Learned estimates of DFT results for possibly hypothetical materials (not first-principles results).

Na3Ra(CO3)(PO4) (P21) by ML-DFT (r2SCAN) => electron polaron effective mass 1.31 m_0
BaGaO(BO3) (Ccc2) by ML-DFT (r2SCAN) => ν 0.338
CsCu3S2 (No. 12) by ML-DFT (r2SCAN) => vib. free energy (298 K) -43 meV atom⁻¹
TiSbCO5 (No. 12) by ML-DFT (r2SCAN) => refractive index anisotropy (Δn) 0.269
CsMnI3 (P63/mmc), (0001) surface by ML-r2SCAN+U+rVV10 => azimuthally averaged tensile surface stress -0.03 N/m
MgPd6Sn (C2/m) by ML-DFT (r2SCAN) => imaginary dielectric function ε_2 (interband only) at 5 eV 5.35
Y3Pd7Cu2 (No. 166) by ML-DFT (r2SCAN) => Debye temperature T_D 293 K
YAgSe2 (No. 14) by ML-DFT (r2SCAN) => DOS effective mass m*_DOS (holes) 0.69 m_0
Ti3Nb2Mo (No. 12) by ML-DFT (r2SCAN) => imaginary dielectric function ε_2 (interband only) at 1 eV 52.0
TaV4N6 (No. 65) by ML-DFT (r2SCAN) => DOS(E_F) 0.312 per eV per atom
Tl3NbF6 (No. 12) by ML-r2SCAN+U shifted to the HSE06 gap => threshold energy for direct absorption of 10 per micrometer 4.36 eV
Ta3CS3 (No. 26) by ML-r2SCAN+rVV10 => N(E_F) including spin-orbit coupling 0.235 per eV per atom